| compound | space group | theory | electron effective mass [m_e] |
|---|---|---|---|
| monoclinic Ba3LaAlGeO8 | Pc | ML-DFT (r2SCAN) | 0.58 |
| K$_{2}$TeI$_{2}$Cl$_{4}$ | I4/m, no. 87 | ML-r²SCAN+rVV10 | 0.58 |
| LaBiPb$_{3}$S$_{6}$ | R$\bar{3}$m, no. 166 | ML-HSE06+SOC | 0.31 |
| Sr$_{3}$Ga$_{2}$N$_{4}$ | C2/c, no. 15 | ML-DFT (r2SCAN) | 0.258 |
| Rb2HfAg2TeSe3 | Cm | ML-r²SCAN+rVV10 | 0.44 |
| Lu2Mg3Al4Te12 | Cc | ML-r²SCAN, over all directions | 0.72 |
| Si2Sn3GeTe9 | P21212 | ML-r²SCAN+rVV10 | 0.56 |
| CsKLi2SnSb2 | P-4 | ML-r²SCAN+rVV10 | 0.55 |
| Li$_{2}$LaPuO$_{6}$ | R$\bar{3}$, no. 148 | ML-DFT (r2SCAN) | 11.4 |
| Cs$_{3}$TlMoF$_{7}$ | P1, no. 1 | ML-r²SCAN+U | 0.88 |
| C$_{6}$H$_{16}$Cl$_{4}$CoAs$_{2}$ | C2/c, no. 15 | ML-r²SCAN+rVV10 | 25.6 |
| C9H13NO2S | P21 | ML-r²SCAN+rVV10 | 5.3 |
| Ag$_{2}$HfMoO$_{6}$ | R3, no. 146 | ML-DFT (r2SCAN) | 1.37 |
| Na2Sn2(N2O4)(SO3)2·2H2O | C2/c | ML-r²SCAN+U+rVV10 | 2.41 |
| Te12H13ClN2O4 | P21 | ML-r²SCAN+rVV10 | 0.84 |
| Tl$_{15}$V$_{5}$Te$_{4}$Se$_{10}$S$_{6}$ | Fmm2, no. 42 | ML-r²SCAN+rVV10 | 2.8 |
| Sc$_{2}$CoSO$_{3}$ | Cm, no. 8 | ML-DFT (r2SCAN) | 6.0 |
| CaAgAlF6 | P-31c | ML-DFT (r2SCAN) | 0.62 |
| LiTaS$_{3}$ | Pm, no. 6 | ML-DFT (r2SCAN) | 0.73 |
| TiAu$_{3}$ICl$_{18}$ | C2/m, no. 12 | ML-r²SCAN+rVV10 | 2.29 |
| C$_{5}$H$_{7}$HgCl$_{2}$N$_{3}$O$_{3}$ | P$\bar{1}$, no. 2 | ML-r²SCAN+rVV10 | 4.0 |
| LaNbO4 | Pnc2 | ML-DFT (r2SCAN) | 2.40 |
| Ni$_{6}$OF$_{11}$ | Fmm2, no. 42 | ML-r²SCAN+U | 10.9 |
| SrSn$_{3}$S$_{4}$ | R3, no. 146 | ML-r²SCAN, over all directions | 0.61 |